# Neural-network predictions (not calculations)

Formula; Symmetry; Method; Result
Ti3Nb3In12P4Ru5; I-42m; ML-r2SCAN; formation energy -0.44 eV per atom
orthorhombic KPtAsTe2; Cmc21; ML-r2SCAN; bulk modulus 31.5 GPa